Estimates for ideal, clean interfaces

P6₃/mmc NbSe₂(0001) with a Fm-3m Co(100) overlayer
functional: surrogate r2SCAN+rVV10
work of interfacial separation: 1.8 J/m2

P6₃/mmc Tb(0001) with a P6₃/mmc Cd(0001) overlayer
functional: surrogate r2SCAN+rVV10
work of interfacial separation: 2 J/m2

Cmcm Hf3AlN(001) on P4mm PbTiO3(100)
functional: surrogate r2SCAN+rVV10
remark: this method failed a lab check: work of separation
work of interfacial separation: 2.8 J/m2

I4₁/amd Mo₂N(001) with a P6₃/mmc Ru(0001) overlayer
functional: surrogate r2SCAN+rVV10
work of interfacial separation: 4.1 J/m2

Fm-3m HfO₂(110) with a P6/mmm VB₂(10-11) overlayer
functional: surrogate r2SCAN+rVV10
remark: this method failed a lab check: work of separation
work of interfacial separation: 1.4 J/m2

Pm-3m FeCo(110) with a Pnma Cr₃C₂(001) overlayer
functional: surrogate r2SCAN+rVV10
work of interfacial separation: 4.8 J/m2

Cmcm Nb₂B₃(010) with a Pm-3n Nb₃Ge(100) overlayer
functional: surrogate r2SCAN+rVV10
work of interfacial separation: 4.3 J/m2

Pt(111) on a WB(110) substrate
functional: surrogate r2SCAN+rVV10
remark: this method has passed no lab check, and failed one on pairs that react
work of separation (WoS): 4.3 J/m2